Neural-network predictions for known or invented materials (not simulated directly):

Q: What does ML-r2SCAN+rVV10 with HSE06 band edges give for a TiSe$_2$ contact to 1L-InSe (remark: this method failed a lab check)?
A: The barrier height Φ$_{Bn}$ is 1.34 eV.

Q: What does ML-r2SCAN+rVV10 with HSE06 band edges give for the tetragonal IrO$_2$(100)/trigonal Te(10$\bar{1}$0) interface (remark: this method failed a lab check)?
A: The barrier height Φ$_{Bn}$ is 0.35 eV.

Task: estimate the ML-r2SCAN+rVV10 with HSE06 band edges result for the cubic Au(111)/hexagonal CaAgAs(10$\bar{1}$0) interface (remark: this method failed a lab check).
Answer: barrier height Φ$_{Bn}$ 0.18 eV

Q: What does ML-r2SCAN+rVV10 give for Cu$_3$Hg$_2$Se$_6$ (I4/mmm)?
A: The K$_0$ is 54 GPa.

Task: estimate the ML-HSE06 on a learned potential's paths result for Sc migration by the interstitial mechanism in Sc2Se3 (Fddd) (charge: 3, path: the easiest).
Answer: barrier height for migration 2.09 eV

Task: estimate the ML-r2SCAN result for the Cr$_2$Ge(0 2 1) surface (Pmmn).
Answer: vacuum work function 4.37 eV

Q: What does ML-r2SCAN give for melt-quenched amorphous WO$_3$/GeO$_2$-doped Y$_2$O$_3$ (14 mol% WO$_3$ and 10.5 mol% GeO$_2$) (remark: a learned potential made the glass)?
A: The DC dielectric constant is 18.2.

Task: estimate the ML model of the study of a defect (r2SCAN, against HSE06's band edges) result for the point defect P$_\text{S}$ in MgBe$_2$S$_3$ (Cmc2$_1$) (remark: further charges may be stable).
Answer: E$_{form}$ (mid-gap Fermi level, growth conditions favoring the defect) 0.84 eV